These notes report only estimates from a machine-learned model of what the named methods would give, not calculations or measurements. Some random noise has been added.

For reference, the estimated r2SCAN minimum segregation energy (interface minus semiconductor interior, at the most favourable site) for the NiP3 (relaxed from COD 1526484)/Si(110) interface with the Pd_i defect (remark: an idealized interface) is -1.9 eV.
In estimated r2SCAN, the segregation energy (dopant energy at the best interface site minus that inside the semiconductor) associated with C at an interstitial site at the interface between Ti and Ge(110) (remark: an idealized interface) is -4.94 eV.
Within estimated HSE06, the total binding energy (neutral cluster relative to all its separate neutral parts, positive if bound) for a complex of one vacancy and three In and one C on adjoining lattice sites in germanium comes to 3.11 eV.
In the case of the B interstitial added to the In2V cluster in germanium (remark: all defects neutral), the binding energy of the added interstitial from estimated HSE06 is 4.0 eV.
At the estimated r2SCAN+rVV10 level, the relaxed separation work (lower of the values for leaving the impurity on the film or on the substrate) for Zn(0001) on β-gallia-type Ga2O3(100) with 1.1e15 atoms/cm² of Si between them (remark: this method failed a lab check: a work of adhesion's change between two substrates) is 0.3 J/m².
What does estimated HSE06 give for the binding energy of a defect pair in ZnS with Sc at an interstitial site next to substitutional Be on the Zn site (remark: all defects neutral)? 1.0 eV.
The estimated r2SCAN data give the dopant segregation energy for the Mn interstitial at the junction of LaCu2 (relaxed from COD 1524225) and Si(111) (remark: an idealized interface) as -1.39 eV.
